Estimates, from a fitted model

# ML-estimated shear modulus μ [GPa]; ML-estimated heat of formation [eV/atom]; ML-estimated thermal conductivity [W m⁻¹ K⁻¹]; ML-estimated modulus of compression [GPa]; ML-estimated melting point T_m [K]
Mg0.99Fe0.01O2H2 37.4 -1.91 15 41.4 1000
Mg2Si0.4136Cu0.0264Ge0.55Bi0.01 45.9 -0.30 3.2 54 1300
Bi2Zn3 15.1 -0.02 1.8 46.4 730
Cs4Be3F10 10.5 -3.37 1.2 21.4 800
Ba0.42Ni4Sb5.61Sn6.39 44.5 -0.27 22 85 1000
La6Mg4SO12 68 -3.44 3.0 119 2000
ErCo3C 78 -0.33 9 171 1600
V2AlC0.76N0.24 115 -0.56 27 174 2100
Pb0.7P0.3 13.7 -0.07 8 37.4 680
W2AlB2 173 -0.37 29 276 2400
AsF3 (P321) 6.3 -2.18 1.2 8.3 280
La0.8Ho0.2 16.5 -0.05 10 30.1 1200
Na3B3P4 19.4 -0.38 7.6 33.2 1100
Ti6FeGeC4 (P63/mmc) 123 -0.86 11 184 2400
Mg1.84Zn0.16Si0.44Sn0.55Bi0.01 37.1 -0.24 2.4 48.6 1100
Ag0.1Cu0.9 47.0 0.02 290 138 1200
Ba0.92Ni4Sn6.4Sb5.6 43.8 -0.32 17 85 1100
B2S3O12 28.9 -1.71 6.1 28.4 640
Na2In2P3 20.6 -0.45 2.4 38.4 1100